film of CoIn on Al2O3 | ML-r²SCAN (remark: a learned potential made the glass) | work of adhesion W_ad for rigid separation: 0.39 J m⁻²
film of Ru3Ga on HfO2 | ML-r²SCAN (remark: a learned potential made the glass) | work of adhesion W_ad for rigid separation: 1.57 J m⁻²
film of PtZr on HfO2 | ML-r²SCAN (remark: a learned potential made the glass) | work of adhesion W_ad for rigid separation: 3.24 J m⁻²
film of AuCu on ZrO2 | ML-r²SCAN (remark: a learned potential made the glass) | work of adhesion W_ad for rigid separation: 0.87 J m⁻²
Zn3Ta on amorphous HfO2 with 4.5 O/nm² between them | ML-r²SCAN (remark: a learned potential made the glass) | work of adhesion W_ad for rigid separation: 2.84 J m⁻²
film of Cr3Cd on HfO2 | ML-r²SCAN (remark: a learned potential made the glass) | work of adhesion W_ad for rigid separation: 1.15 J m⁻²
film of Bi3Ir on ZrO2, with 4.5 interfacial O atoms per nm² | ML-r²SCAN (remark: a learned potential made the glass) | work of adhesion W_ad for rigid separation: 1.84 J m⁻²
MgSi on amorphous HfSiO4 | ML-r²SCAN (remark: a learned potential made the glass) | work of adhesion W_ad for rigid separation: 1.72 J m⁻²
crystalline W3Ti on amorphous Al2O3 with 7 O/nm² between them | ML-r²SCAN (remark: a learned potential made the glass) | work of adhesion W_ad for rigid separation: 1.90 J m⁻²
film of crystalline Mo3AlC4 on Al2O3 | ML-r²SCAN (remark: a learned potential made the glass) | work of adhesion W_ad for rigid separation: 1.52 J m⁻²
film of Au3Ni on ZrO2 | ML-r²SCAN (remark: a learned potential made the glass) | work of adhesion W_ad for rigid separation: 0.84 J m⁻²
film of Sr3Si on HfO2, with 7 interfacial O atoms per nm² | ML-r²SCAN (remark: a learned potential made the glass) | work of adhesion W_ad for rigid separation: 2.98 J m⁻²
film of W3Ca on ZrO2, with 2 interfacial O atoms per nm² | ML-r²SCAN (remark: a learned potential made the glass) | work of adhesion W_ad for rigid separation: 3.18 J m⁻²
film of crystalline Ni3Tl on ZrO2, with 4.5 interfacial O atoms per nm² | ML-r²SCAN (remark: a learned potential made the glass) | work of adhesion W_ad for rigid separation: 2.02 J m⁻²
film of crystalline Cd3TaC4 on HfSiO4 | ML-r²SCAN (remark: a learned potential made the glass) | work of adhesion W_ad for rigid separation: 0.97 J m⁻²
film of IrAg on Al2O3, with 7 interfacial O atoms per nm² | ML-r²SCAN (remark: a learned potential made the glass) | work of adhesion W_ad for rigid separation: 2.01 J m⁻²
CoLu on amorphous ZrO2 with 2 O/nm² between them | ML-r²SCAN (remark: a learned potential made the glass) | work of adhesion W_ad for rigid separation: 4.13 J m⁻²
film of Co3Mo on Al2O3 | ML-r²SCAN (remark: a learned potential made the glass) | work of adhesion W_ad for rigid separation: 1.79 J m⁻²
film of crystalline Ta3Pd on ZrO2, with 4.5 interfacial O atoms per nm² | ML-r²SCAN (remark: a learned potential made the glass) | work of adhesion W_ad for rigid separation: 3.56 J m⁻²
film of NiPd on HfO2, with 2 interfacial O atoms per nm² | ML-r²SCAN (remark: a learned potential made the glass) | work of adhesion W_ad for rigid separation: 2.04 J m⁻²
film of V on HfSiO4 | ML-r²SCAN (remark: a learned potential made the glass) | work of adhesion W_ad for rigid separation: 2.49 J m⁻²
V3Be on amorphous ZrO2 | ML-r²SCAN (remark: a learned potential made the glass) | work of adhesion W_ad for rigid separation: 3.73 J m⁻²
film of crystalline PdRe on Al2O3 | ML-r²SCAN (remark: a learned potential made the glass) | work of adhesion W_ad for rigid separation: 1.69 J m⁻²
Lu3Pd on amorphous Al2O3 with 2 O/nm² between them | ML-r²SCAN (remark: a learned potential made the glass) | work of adhesion W_ad for rigid separation: 3.93 J m⁻²